Neural-network predictions for possibly hypothetical materials (not simulated directly).

ML-r2SCAN+rVV10 predicts that Sc<sub>2</sub>Te<sub>2</sub>Se (space group Pmmn) has a predicted band-gap energy of 0.3 eV.

ML-hybrid DFT (HSE06) gives amorphous As45Si14Se26S15 (remark: a learned potential made the glass) a predicted band gap E<sub>g</sub> excluding band-tail states of 2.3 eV.